Surrogate-model predictions

crystal & symmetry & case & functional & remark & result \\
\hline
alpha-Al$_{2}$O$_{3}$ & - & complex formed by a Cu interstitial and interstitial O & surrogate HSE06 & shallow levels aren't counted & transition level above valence band (+2/+1) 2.56 eV \\
zinc-blende AlAs & F-43m & N on As's site next to Re on Al's site & surrogate HSE06 & shallow levels aren't counted & transition level above valence band (+2/+1) 0.31 eV \\
HfZrO$_{4}$ & Pc, #7 & complex formed by an Al substitutional on Zr and a Ba substitutional on Hf, an ordered alloy & surrogate HSE06 & shallow levels aren't counted & transition level above valence band (0/-1) 1.05 eV \\
4H-SiC & P6$_{3}$mc, #186 & complex formed by a Cl substitutional on C and a F substitutional on C & ML-HSE06 & shallow levels aren't counted & transition level above valence band (+3/+2) 1.5 eV \\
monoclinic ZrO$_{2}$ & P2$_{1}$/c, #14 & complex formed by a Na substitutional on Zr and a H interstitial & estimated HSE06 & shallow levels aren't counted & transition level above valence band (-2/-4) 4.73 eV \\
bixbyite In2O3 & Ia-3 & As on O's site next to Si on In's site & ML-HSE06 & shallow levels aren't counted & transition level above valence band (+4/+2) 1.45 eV \\
hexagonal GeO$_{2}$ & - & complex formed by a Hf substitutional on Ge and a Be interstitial & ML-predicted HSE06 & shallow levels aren't counted & transition level above valence band (+2/0) 4.4 eV \\
ZrSiO4 & I41/amd & Ba on Si's site next to interstitial Ni & ML-HSE06 & shallow levels aren't counted & transition level above valence band (+2/+1) 1.37 eV \\
β-Ga$_{2}$O$_{3}$ & C2/m, #12 & complex formed by an As substitutional on O and a C substitutional on O & surrogate HSE06 & shallow levels aren't counted & transition level above valence band (+1/-1) 2.82 eV \\
HfO2 & Pca21 & S on O's site next to Si on Hf's site & ML-HSE06 & shallow levels aren't counted & transition level above valence band (-2/-3) 6.04 eV \\
α-quartz SiO$_{2}$ & - & complex formed by a Li interstitial and a vanadium interstitial & estimated HSE06 & shallow levels aren't counted & transition level above valence band (+1/0) 5.15 eV \\
rutile SnO2 & P42/mnm & Cd on Sn's site next to Ga on Sn's site & ML-estimated HSE06 & shallow levels aren't counted & transition level above valence band (-2/-3) 1.96 eV \\